# Neural-network predictions for possibly hypothetical materials (not simulated directly)

Compound  Space group  Case  Method  Remark  Result
BaGeO3  P-1, No. 2  (0 1 0)-oriented surface, from the bulk band edges  ML-HSE  -  ionization energy 6.27 eV
Zn4Si2MoWN8  Pca21  -  ML-r²SCAN  -  estimated band gap 0.07 eV
monolayer h-BN on NbSe2  -  -  ML-r2SCAN+rVV10  -  unrelaxed work of separation 0.27 J/m²
Bi2MgSe4  R-3m, No. 166  F incorporated on the Se sublattice, in the growth that favours it most  ML-r2SCAN+rVV10 with HSE06 band edges  further charges may be stable  formation energy with Fermi level in mid gap 1.12 eV
Ir (111)/CaWO4 (001)  -  -  ML-r2SCAN+rVV10 with HSE06 band edges  -  electron barrier 1.72 eV
Mn3PdRu2  P4/mmm, No. 123  -  ML-r²SCAN  -  shear modulus 91 GPa
TiNb  Fd-3m  (110) surface  ML-r2SCAN+rVV10  -  surface energy 2.28 J/m2
F-43m ZrCoBi(100) on P21 HfZrO4(001) [ferroelectric hafnia (100)]  -  -  ML-r2SCAN+rVV10  this method failed a lab check  work of separation 1.61 J/m²
HfNi3O5  P3, No. 143  -  ML-HSE  -  electronic permittivity 4.50
Sc3In on Si(110)  -  -  ML-r2SCAN with HSE06 band edges  this method failed a lab check  electron barrier 0.28 eV
C3Sc2Ti2  C2/m, No. 12  -  ML-r2SCAN, quasi-harmonic to first order  -  mean linear thermal expansion at 300 K by r2SCAN 6.2 10⁻⁶/K
HfRbSe4Tm  P-1, No. 2  (0 0 1)-oriented surface  ML-r²SCAN  4f levels left out  ionization energy 2.87 eV
Mn7Sc4Si7SnTe25  P4/nmm, No. 129  (1 0 0)-oriented surface  ML-r²SCAN  -  work function 4.74 eV
a-Ti44Ca42Fe14 (at.%)  -  -  ML-r²SCAN  a learned potential made the glass; the modulus is about 15% above a fully relaxed glass's  Young's modulus 31.3 GPa
La (001)/Sr-ended SrZrO3 (101)  -  -  ML-r2SCAN+rVV10  this method failed a lab check  work of separation 1.28 J/m²
amorphous Ge61Zr27Hf12 oxide  -  -  ML-r2SCAN with HSE06's shift  a learned potential made the glass; this method failed a lab check  estimated Tauc gap 5.08 eV